Machine-learning estimates for materials that may not exist.

compound, theory, remark, Schottky barrier to the conduction band [eV]
P63/mmc Re(10-11) on Fm-3m PbSe(110), ML-r²SCAN+rVV10 with HSE06 band edges, this method failed a lab check, -0.33
cubic PoO2 (111) contacted by cubic VH2 (111), ML-r²SCAN+rVV10 with HSE06 band edges, this method failed a lab check, -0.35
hexagonal LiO (10-12) contacted by hexagonal Co (10-11), ML-r²SCAN+rVV10 with HSE06 band edges, this method failed a lab check, 2.25
rhombohedral NaN3 (01-12) contacted by cubic ThTe (111), ML-r²SCAN+rVV10 with HSE06 band edges, this method failed a lab check, 1.47
"tetragonal BaTiO3 (100) contacted by hexagonal Mg (0001), coincidence cell 2", ML-r²SCAN+rVV10 with HSE06 band edges, this method failed a lab check, 0.05
trigonal Mg3Nb6O11 (01-12) contacted by cubic PdCu3 (111), ML-r²SCAN+rVV10 with HSE06 band edges, this method failed a lab check, 0.60
Pm-3m HoRh(110) on F-43m ZnSe(110), ML-r²SCAN+rVV10 with HSE06 band edges, this method failed a lab check; 4f levels left out, 0.47
cubic LiCl (100) contacted by tetragonal Sn (100), ML-r²SCAN+rVV10 with HSE06 band edges, this method failed a lab check, 4.01
tetragonal AgGaTe2 (110) contacted by hexagonal PtSb (10-10), ML-r²SCAN+rVV10 with HSE06 band edges, this method failed a lab check, 0.65
"cubic NaF (100) contacted by monoclinic Cu6Sn5 (001), coincidence cell 2", ML-r²SCAN+rVV10 with HSE06 band edges, this method failed a lab check, 3.66
cubic AgSbF6 (110) contacted by cubic NiSi2 (111), ML-r²SCAN+rVV10 with HSE06 band edges, this method failed a lab check, 0.95
tetragonal Bi2O2Se (101) contacted by orthorhombic W2C (101), ML-r²SCAN+rVV10 with HSE06 band edges, this method failed a lab check, -0.61